Estimates, from a fitted model

For each compound: ML-estimated bulk modulus [gigapascals]; ML-estimated characteristic Debye temperature [K]
PtZnO2: 195 350
Ta0.7W0.3B: 325 550
GaCoCuRh: 180 340
Sn2Pt2Ca: 104 180
CoBRuFe: 244 450
Co2Ni3O6: 185 480
GdPd3B0.329C0.021: 146 250
GaHoSi4: 88 390
Ce0.68Eu0.32Se1.925: 69 220
CsCSO: 14.7 140
ErHf4P12: 125 420
Ga6S: 57 280
Mg0.56Fe0.44O: 159 650
PbGd3O: 80 220
Ni8RuSe8: 103 290
Al0.19Pt3.81: 285 230
Ru7Ta3: 285 350
K7C5S3N7: 16.3 210
La2SrGd2O7: 119 380
NaGaCl2N6: 16.0 250
Ga2Fe3C3: 160 510
CsEuNi4As4: 46.1 200
Zn1.72Sr0.2Ti1.04O4: 169 520
IrYb3O7: 159 360
Bi2Ir2Yb (P-3m1, #164): 113 160
Ga10MgO16: 192 560
K4Sb9: 16.2 150
Mn2TlPd: 85 200
Ir0.8Ru0.2 (Fm-3m): 337 420
Nb0.45Mo0.55: 221 380
Pd2NaAs2: 79 240
TiP2: 151 640